Machine-learning estimates, not calculations

ML-predicted r²SCAN+rVV10 predicts that the Nb2C(100)/BaTe(100) interface (remark: this method failed a lab check: work of separation) has an interfacial work of separation of 1.58 J/m2.

ML-predicted r²SCAN+rVV10 predicts that the Zr3Te(110)/Cr3C2(001) interface has an interfacial work of separation of 4.28 J/m2.